Task: estimate the ML-DFT (r2SCAN) result for the Be$_{2}$NH (01-12) surface in R-3m, no. 166.
Answer: IP 5.57 eV

Q: What does ML-DFT (r2SCAN) give for the BeP$_{2}$ (100) surface in P4$_{1}$2$_{1}$2, no. 92?
A: The IP is 5.27 eV.

Q: What does ML-DFT (r2SCAN) give for the Ca$_{2}$Sn$_{3}$O$_{8}$ (001) surface in C2/m, no. 12?
A: The IP is 6.25 eV.

Task: estimate the ML-DFT (r2SCAN) result for the CoAlSiO$_{5}$ (110) surface in Pnnm, no. 58.
Answer: IP 7.36 eV

Task: estimate the ML-r²SCAN+rVV10 result for the CrB$_{2}$O$_{7}$ (001) surface in P2$_{1}$, no. 4.
Answer: IP 8.24 eV

Q: What does ML-r²SCAN+rVV10 give for the KLaP$_{2}$Se$_{6}$ (100) surface in P2$_{1}$/c, no. 14?
A: The IP is 5.54 eV.

Q: What does ML-r²SCAN+rVV10 give for the (110) surface of GaS in I4/mcm?
A: The IP is 5.22 eV.

Task: estimate the ML-r²SCAN+rVV10 result for the Cs$_{2}$Ba$_{3}$Ti$_{4}$O$_{11}$F$_{2}$ (100) surface in Fmm2, no. 42.
Answer: IP 2.67 eV

Task: estimate the ML-DFT (r2SCAN) result for the Nd$_{2}$Te$_{3}$O$_{12}$ (11-20) surface in P-3m1, no. 164 (remark: 4f levels left out).
Answer: IP 7.06 eV

Q: What does ML-r²SCAN+rVV10 give for the CsCuGeTe$_{3}$ (100) surface in C222$_{1}$, no. 20?
A: The IP is 4.39 eV.

Task: estimate the ML-DFT (r2SCAN) result for the (100) surface of Cs2TeSe4 in I4/m.
Answer: IP 4.89 eV

Task: estimate the ML-r²SCAN+rVV10 result for the RbHgBiS$_{3}$ (010) surface in P2$_{1}$/c, no. 14.
Answer: IP 5.21 eV

Q: What does ML-DFT (r2SCAN) give for the SeO$_{3}$ (111) surface in Fddd, no. 70?
A: The IP is 9.26 eV.

Task: estimate the ML-r²SCAN+rVV10 result for the MgHgCl$_{4}$ (001) surface in P2/m, no. 10.
Answer: IP 7.99 eV

Q: What does ML-r²SCAN+rVV10 give for the LiGdBa$_{7}$Zn$_{7}$Se$_{8}$S$_{8}$ (010) surface in Cm, no. 8?
A: The IP is 4.85 eV.

Q: What does ML-DFT (r2SCAN) give for the Na$_{2}$Mg$_{3}$SiAs$_{4}$ (010) surface in C222, no. 21?
A: The IP is 3.48 eV.

Q: What does ML-DFT (r2SCAN) give for the (210) surface of Mn9Co3Se4O8 in P4/m?
A: The IP is 4.46 eV.

Q: What does ML-DFT (r2SCAN) give for the (110) surface of Mg2NdAsN4 in Pmn21 (remark: 4f levels left out)?
A: The IP is 3.76 eV.

Q: What does ML-r²SCAN+rVV10 give for the Sb$_{2}$HfO$_{5}$ (100) surface in C2/c, no. 15?
A: The IP is 5.77 eV.

Q: What does ML-DFT (r2SCAN) give for the (001) surface of Al3V3Ga3Co5O20 in P4/nmm?
A: The IP is 4.46 eV.

Task: estimate the ML-r²SCAN+rVV10 result for the MgBeTe$_{2}$ (112) surface in P-4m2, no. 115.
Answer: IP 5.74 eV

Q: What does ML-DFT (r2SCAN) give for the HgCd$_{4}$S$_{5}$ (11-20) surface in R3m, no. 160?
A: The IP is 6.13 eV.

Q: What does ML-DFT (r2SCAN) give for the KCO$_{2}$N$_{5}$ (101) surface in P2$_{1}$/c, no. 14?
A: The IP is 6.37 eV.

Q: What does ML-DFT (r2SCAN) give for the Sr$_{3}$Ca$_{3}$AlGaN$_{6}$ (010) surface in P-1, no. 2?
A: The IP is 2.22 eV.

Task: estimate the ML-DFT (r2SCAN) result for the SrZnCoGe$_{2}$O$_{7}$ (010) surface in C2/c, no. 15.
Answer: IP 5.02 eV

Q: What does ML-r²SCAN+rVV10 give for the HfGe$_{2}$N$_{4}$ (0001) surface in P-3m1, no. 164?
A: The IP is 6.75 eV.

Task: estimate the ML-DFT (r2SCAN) result for the Rb$_{2}$Pb$_{2}$Se$_{3}$ (100) surface in C2/c, no. 15.
Answer: IP 3.97 eV

Task: estimate the ML-r²SCAN+rVV10 result for the (100) surface of Al3SbAs2 in Imm2.
Answer: IP 5.41 eV

Q: What does ML-DFT (r2SCAN) give for the SrCaGe$_{2}$N$_{4}$ (312) surface in I-4, no. 82?
A: The IP is 3.66 eV.

Q: What does ML-r²SCAN+rVV10 give for the In$_{3}$Sc$_{3}$Mo$_{2}$Se$_{13}$ (0001) surface in P312, no. 149?
A: The IP is 5.93 eV.

Task: estimate the ML-r²SCAN+U result for the Cd$_{3}$NiSi$_{2}$O$_{8}$ (01-12) surface in R-3m, no. 166.
Answer: IP 6.08 eV

Task: estimate the ML-r²SCAN+U result for the NdNiB$_{3}$O$_{7}$ (221) surface in Cmme, no. 67 (remark: 4f levels left out).
Answer: IP 6.32 eV